Machine-learning estimates, not calculations

Crystal & Functional & Remark & Work of separation [J m-2] \\
\hline
lanthanum tristannide (100) on Mo3Ge(110) & estimated r2SCAN+rVV10 & - & 3.55 \\
body-centered cubic tungsten(111) on Cu2HgSiSe4(010) & estimated r2SCAN+rVV10 & this method failed a lab check: work of separation & 2.64 \\
Fm-3m Al(111) on Pm-3n Nb3Te(110) & estimated r2SCAN+rVV10 & - & 4.47 \\
palladium diselenide (001) on lanthanum fluorosulfide (001) & estimated r2SCAN+rVV10 & - & 0.56 \\
molybdenum phosphide (0001) on hexagonal gallium nitride (0001)B & estimated r2SCAN+rVV10 & this method failed a lab check: work of separation & 3.91 \\
Pt3Si(10-1) on copper(I) bromide (110) & estimated r2SCAN+rVV10 & this method failed a lab check: work of separation & 1.06 \\
P-4m2 InGaSb2(001) [zincblende (100)] on Pnnm RuAs2(101) & estimated r2SCAN+rVV10 & - & 1.64 \\
silver subfluoride (10-10) on platinum(110) & estimated r2SCAN+rVV10 & - & 2.09 \\
Pbam Y4C5(100) on P63/mmc Lu(10-11) & estimated r2SCAN+rVV10 & - & 2.29 \\
P-3m1 Ta2C(01-11) on Pbcn Mo2C(111) & estimated r2SCAN+rVV10 & - & 4.15 \\
dihafnium sulfide (10-12) on scandium monogermanide (111) & estimated r2SCAN+rVV10 & - & 2.62 \\
Co2Al9(011) on niobium diselenide (0001) & estimated r2SCAN+rVV10 & - & 1.49 \\
nickel diantimonide (110) on YMg(110) & estimated r2SCAN+rVV10 & - & 2.63 \\
Rh(111) on MoC(10−11) (tungsten carbide structure) & estimated r2SCAN+rVV10 & this method has passed no lab check, and failed one on pairs that react & 4.59 \\
tin(110) on hexagonal niobium nitride (10-11) & estimated r2SCAN+rVV10 & - & 2.74 \\
Pm-3m Fe4N(110) on F-43m ScAuSn(110) & estimated r2SCAN+rVV10 & this method failed a lab check: work of separation & 2.62 \\
tungsten disilicide (001) on lanthanum oxychloride (001) & estimated r2SCAN+rVV10 & this method failed a lab check: work of separation & 0.33 \\
potassium(110) on trigonal silica(10-10) & estimated r2SCAN+rVV10 & this method failed a lab check: work of separation & 1.86 \\
Ti2GaN(0001) on barium iodide (001) & estimated r2SCAN+rVV10 & this method failed a lab check: work of separation & 0.94 \\
I4/mcm Ta2Ni(211) on Fm-3m Fe3Si(100) & estimated r2SCAN+rVV10 & - & 5.31 \\
copper(111) on Y5Si3(10-10) & estimated r2SCAN+rVV10 & - & 2.91 \\
NaInSe2(10-11) on germanium(100) & estimated r2SCAN+rVV10 & - & 0.93 \\
zinc fluoride (100) on strontium pyrotantalate (010) & estimated r2SCAN+rVV10 & - & 0.64 \\
Mo2GaC(10-10) on hafnium nitride (100) & estimated r2SCAN+rVV10 & - & 3.08 \\